{"formula": "triclinic C9H12LiNO3", "sg": "P-1", "xc": "ML-r2SCAN+rVV10", "electron effective mass [electron masses]": 7.0}
{"formula": "monoclinic InBi2PBr2O5", "sg": "C2/c", "xc": "ML-r2SCAN meta-GGA", "hole mass [m_e]": 1.49}
{"formula": "orthorhombic BiSbSe3", "sg": "Pnma", "case": "H at an interstitial site (H(i)), in the growth that favours it most", "xc": "ML-r2SCAN+rVV10 with HSE06 band edges", "remark": "further charges may be stable", "formation energy with Fermi level in mid gap [eV]": 0.95}
{"formula": "orthorhombic potassium tritelluride(101)", "sg": "Pnma", "xc": "ML-r2SCAN+rVV10", "surface energy [J/m²]": 0.27}
{"formula": "Sr0.5Pb0.5Sn0.75Ti0.25O3–PbTiO3 heterointerface, coherently strained to (001)-oriented SrTiO3", "xc": "an ML model of a dielectric-dependent hybrid + SOC", "remark": "this method failed a lab check", "electron barrier from the first layer into the second [eV]": -1.19}
{"formula": "monoclinic Sr2Cr2ZrS5", "sg": "C2/m", "xc": "ML-r2SCAN meta-GGA", "remark": "without LO-TO splitting", "highest zone-center phonon [cm⁻¹]": 341}
{"formula": "tetragonal La2Co3IrP4(112)", "sg": "P-4m2", "xc": "ML-r2SCAN+rVV10", "work function [eV]": 3.82}
{"formula": "tetragonal Zn3CuCa6", "sg": "I4/mmm", "xc": "ML-r2SCAN, quasi-harmonic to first order", "mean linear thermal expansion at 300 K by r2SCAN [10⁻⁶/K]": 19.7}